Estimates from a network trained on simulations for real and hypothetical materials:

ML-r²SCAN gives the (011) surface of HgZnAsBr in Pmma an ionization potential of 5.80 eV.
ML-r²SCAN+rVV10 predicts that the (001) surface of RbPSe3 in P21 has an ionization potential of 5.12 eV.
ML-r²SCAN+rVV10 predicts that the (121) surface of NaBe6Al2CuTe10 in P1 has an ionization potential of 5.24 eV.
ML-r²SCAN predicts that the (310) surface of AgCdAlSe3 in C2221 has an ionization potential of 5.91 eV.
ML-r²SCAN predicts that a (100)-oriented Hg2Zn4Be3Mg3Te12 surface in P2_1, no. 4 has an ionization potential of 5.61 eV.
ML-r²SCAN predicts that a (100)-oriented Zn2NBr surface in Pna2_1, no. 33 has an ionization potential of 5.81 eV.
ML-r²SCAN gives a (011)-oriented SnAlAgLiRbS5 surface in P222_1, no. 17 an ionization potential of 5.03 eV.
ML-r²SCAN+rVV10 gives a (0001)-oriented InY2RbS4 surface in P-6m2, no. 187 an ionization potential of 2.38 eV.